Estimates, from a fitted model

For each compound: ML-estimated formation enthalpy [eV/atom]; ML-estimated highest optical phonon frequency [cm-1]; ML-estimated heat conductivity [W/(cm K)]; ML-estimated bulk modulus [GPa]; ML-estimated coefficient of linear thermal expansion [10⁻⁶ K⁻¹]
AlAs2 | -0.37 365 0.060 63 8.0
I2Cu | -0.23 184 0.0148 17.6 23
Rb2MnO3 | -1.9 708 0.0157 47.6 21
YCsF4 | -4.0 441 0.0189 42.5 19
Sm2S3O12 | -2.4 1271 0.0198 53 14
AlIBr2 (space group P2_1/c) | -1.2 435 0.0106 7.8 31
Mn9N0.34S3.66 | -0.47 465 0.0315 92 19
Mo2Li | 0.15 406 0.371 137 11